Surrogate-model predictions

With ML-estimated r2SCAN+rVV10, we obtain for Fdd2 Sr3P4(100) on R-3m CdCN2(01-12) a work of separation W_sep of 0.74 J/m2.

Calculations on a VNi3(112)/Pd3Sn(111) junction with ML-estimated r2SCAN+rVV10 yield a work of separation W_sep of 3.69 J/m2.

Calculations on a CrB4(001)/Si(110) junction with ML-estimated r2SCAN+rVV10 (remark: this method failed a lab check: work of separation) yield a work of separation W_sep of 3.19 J/m2.

Calculations on a Si(100)/Ce2N2Se(01-11) junction with ML-estimated r2SCAN+rVV10 yield a work of separation W_sep of 1.89 J/m2.

With ML-estimated r2SCAN+rVV10, we obtain for a NbGe2(10-10)/ZnCN2(110) junction (remark: this method failed a lab check: work of separation) a work of separation W_sep of 1.13 J/m2.

With ML-estimated r2SCAN+rVV10, we obtain for a DyH2(111)/Nb5B6(010) junction a work of separation W_sep of 2.65 J/m2.

With ML-estimated r2SCAN+rVV10, we obtain for a Pt3Ge(101)/Pd2Si(0001) junction a work of separation W_sep of 3.18 J/m2.

With ML-estimated r2SCAN+rVV10, we obtain for P63/mmc Nb4AlC3(0001) on R-3 CaSnO3(01-12) (remark: this method failed a lab check: work of separation) a work of separation W_sep of 2.55 J/m2.

With ML-estimated r2SCAN+rVV10, we obtain for a Fe3C(110)/CrB4(001) junction a work of separation W_sep of 4.4 J/m2.

Calculations on a MgAg(110)/hexagonal NbN(10-11) junction with ML-estimated r2SCAN+rVV10 yield a work of separation W_sep of 2.53 J/m2.

Calculations on a ZrTe(11-20)/V5Si3(110) junction with ML-estimated r2SCAN+rVV10 yield a work of separation W_sep of 2.76 J/m2.

With ML-estimated r2SCAN+rVV10, we obtain for a LaMg2(111)/MgPd(100) junction a work of separation W_sep of 3.11 J/m2.

With ML-estimated r2SCAN+rVV10, we obtain for P42/mnm TaO2(101) on R-3m Sb2Te3(0001) (remark: this method failed a lab check: work of separation) a work of separation W_sep of 0.75 J/m2.

Calculations on a SrPd2(100)/Cr5B3(001) junction with ML-estimated r2SCAN+rVV10 yield a work of separation W_sep of 3.38 J/m2.

With ML-estimated r2SCAN+rVV10, we obtain for a Nb(100)/Ti(10-10) junction a work of separation W_sep of 4.23 J/m2.

Calculations on a ThN(100)/NaCl(110) junction with ML-estimated r2SCAN+rVV10 (remark: this method failed a lab check: work of separation) yield a work of separation W_sep of 0.53 J/m2.